# Estimates from a network trained on simulations

| Formula | Space group | Case | Theory | Remark | Result |
|---|---|---|---|---|---|
| Sr3InGa3O9 | R-3 | - | ML-HSE | without LO-TO splitting | highest optical phonon frequency at Γ 787 cm-1 |
| tetragonal Ca₂LaSn | P4/mmm | - | ML-r²SCAN | - | electron-phonon resistivity at 300 K 53 μΩ·cm |
| Mn2Nb2Al3Zn3Ir2 | P4mm | (111) surface | ML-r²SCAN | - | electron work function 4.28 eV |
| K(110) on BaSO4(001) (baryte structure) | - | - | ML-r2SCAN+rVV10 | this method failed a lab check | interfacial cleavage energy 0.24 J/m2 |
| BaMn2P2O11 | Cc | - | ML-r²SCAN | - | electron band mass 4.4 mₑ |
| monoclinic ordered La₃AsTe₀.₅S₁.₅ | C2/m | - | ML-HSE | - | estimated energy band gap 0.00 eV |
| In3Al8SbP12 | P1 | (01-1) surface, from the bulk band edges | ML-r2SCAN+rVV10 | - | VBM depth below vacuum 5.24 eV |
| tetragonal ordered Mg₀.₂Cd₀.₈Te₀.₂S₀.₈ | I4̄ | S vacancy defect | ML-DD-RSH-CAM | further charges may be stable | transition level ε(0/1+) measured from the VBM 1.49 eV |